Estimated by a model fitted to DFT

At the estimated r2SCAN+rVV10 level, P21/c Bi2O3(10-1) on Ibam SiS2(010) shows a work of separation of 0.2 J/m².